Surrogate-model predictions

We ran ML-estimated r²SCAN+rVV10 on CoAl(110) on BaO(110) (rock salt structure) (remark: this method failed a lab check: a work of adhesion's change between two substrates) and found that its interfacial cleavage energy is 1.1 J/m2.
We ran ML-estimated r²SCAN+rVV10 on a film of trigonal Sc2C(10-10) on hexagonal MnSb(10-10) and found that its work of separation (WoS) is 2.1 J/m2.
We ran ML-estimated r²SCAN+rVV10 on a film of hexagonal Pt2Si3(0001) on InSe(0001) (P6_3/mmc) (remark: this method failed a lab check: work of separation) and found that its work of separation (WoS) is 0.8 J/m2.
We ran ML-estimated r²SCAN+rVV10 on a film of hexagonal MnAs(10-11) on tetragonal MoSi2(101) and found that its work of separation (WoS) is 2.2 J/m2.
We ran ML-estimated r²SCAN+rVV10 on I-42m Cu2HgSiTe4(001) on I4/mmm Bi2O2Se(101) and found that its work of separation (WoS) is 0.5 J/m2.
When a film of orthorhombic SrHfO3(010) on orthorhombic Sr2Nb2O7(010) is calculated with ML-estimated r²SCAN+rVV10, the work of separation (WoS) is 1.2 J/m2.
When a film of hexagonal La(0001) on ε-ZnO2H2(010) is calculated with ML-estimated r²SCAN+rVV10 (remark: this method failed a lab check: work of separation), the work of separation (WoS) is 1.9 J/m2.
When Pm-3m SrMg(100) on Pnnm RuSb2(101) is calculated with ML-estimated r²SCAN+rVV10 (remark: this method failed a lab check: work of separation), the work of separation (WoS) is 2.1 J/m2.
When a film of cubic SrMg(111) on orthorhombic SrZnO2(001) is calculated with ML-estimated r²SCAN+rVV10 (remark: this method failed a lab check: work of separation), the work of separation (WoS) is 1.5 J/m2.
When a film of TiSi2(021) (Cmcm) on L12-ordered CuAu3(110) is calculated with ML-estimated r²SCAN+rVV10, the work of separation (WoS) is 2.6 J/m2.
When Fm-3m TaN(100) on Fm-3m Co2MnGe(100) is calculated with ML-estimated r²SCAN+rVV10, the work of separation (WoS) is 3.4 J/m2.
We ran ML-estimated r²SCAN+rVV10 on a film of tetragonal TaAs(001) on hexagonal ScAl3C3(10-10) (remark: this method failed a lab check: work of separation) and found that its work of separation (WoS) is 2.9 J/m2.